Approximate values: calculated results with some random noise added.

If you need the binding energy (positive if they attract) (Ga_As(-1) + H_i(+1) → Ga_As–H_i(0)) for Ga on As's site next to interstitial H in zinc-blende GaAs (F-43m), approximate r²SCAN gives 1.15 eV.
The short answer is that the approximate r²SCAN binding energy (positive if they attract) (Ag_Si(-1) + H_i(+1) → Ag_Si–H_i(0)) for Ag on Si's site next to interstitial H in diamond cubic Si (Fd-3m) is about 1.21 eV.
Next is In replacing Sn complexed with Y replacing Sn in romarchite (SnO), where approximate r²SCAN puts the binding energy (positive if they attract) (In_Sn(-1) + Y_Sn(+1) → In_Sn–Y_Sn(0)) at about 0.27 eV.
According to approximate HSE, the binding energy (positive if they attract) (Fermi level at the conduction band's bottom) for C replacing O complexed with C replacing O in monoclinic HfO2 (P21/c) (remark: a level of C_O–C_O may be missing) equals about -1.0 eV.
For C on B's site next to a vacancy of N in h-BN (P63/mmc) (remark: C_B–v_N can rearrange into a lower defect), the binding energy (positive if they attract) (C_B(-1) + v_N(-1) → C_B–v_N(-2)) at the approximate PBE0 level of theory is about 3.7 eV.
If approximate r²SCAN is used for a substitutional As dopant complexed with a C interstitial in C (Fd-3m), the resulting binding energy (positive if they attract) (As_C(+1) + C_i(0) → As_C–C_i(+1)) is 1.43 eV.
Within approximate PBE0, the binding energy (positive if they attract) (B_Si(-1) + P_Si(-3) → B_Si–P_Si(-4)) for B replacing Si complexed with P replacing Si in hafnon (HfSiO4) (remark: some electrons of B_Si–P_Si(-4) may be the host's own; B_Si–P_Si(-4) may not be converged; some electrons of P_Si(-3) may be the host's own) comes to -0.55 eV.
With exchange and correlation described by approximate HSE, the binding energy (positive if they attract) (Fermi level at mid-gap) for Ag on Zn's site next to Na on Zn's site in zinc-blende ZnS (F-43m) is about -0.27 eV.
The value we adopt for the approximate r²SCAN binding energy (positive if they attract) (Zn_Ga(-1) + v_Ga(-1) → Zn_Ga–v_Ga(-2)) of Zn replacing Ga complexed with a Ga vacancy in GaAs (remark: Zn_Ga–v_Ga can rearrange into a lower defect; v_Ga can rearrange into a lower defect) is about 0.3 eV.
The table lists the approximate HSE binding energy (positive if they attract) (Fermi level at the valence band's top) for Sb replacing Sn complexed with Sb replacing Sn in rutile SnO2 (P42/mnm) as about -0.64 eV.
For a system consisting of Sn replacing Si complexed with an O interstitial in α-quartz SiO2, the approximate PBE0 binding energy (positive if they attract) (Sn_Si(0) + O_i(-2) → Sn_Si–O_i(-2)) is 1.09 eV.
The binding energy (positive if they attract) (Fermi level at mid-gap) for C on Si's site next to Te on Si's site in diamond cubic Si (Fd-3m), according to approximate HSE, is -0.1 eV.
The binding energy (positive if they attract) (Fermi level at mid-gap) obtained with approximate HSE for Al replacing Sc complexed with interstitial H in cubic Sc2O3 is about 0.44 eV.
In the case of Nb on Zr's site next to interstitial F in monoclinic ZrO2 (P21/c) (remark: Nb_Zr–F_i can rearrange into a lower defect; F_i can rearrange into a lower defect), the binding energy (positive if they attract) (Fermi level at the conduction band's bottom) from approximate HSE is 0.35 eV.
Our approximate r²SCAN estimate of the binding energy (positive if they attract) (Pt_Si(0) + Na_i(+1) → Pt_Si–Na_i(+1)) for a substitutional Pt dopant complexed with interstitial Na in Si is about 0.29 eV.
In this work, the binding energy (positive if they attract) (Fermi level at mid-gap) for an O vacancy complexed with interstitial H in bixbyite In2O3 at the approximate HSE level is about -0.59 eV.
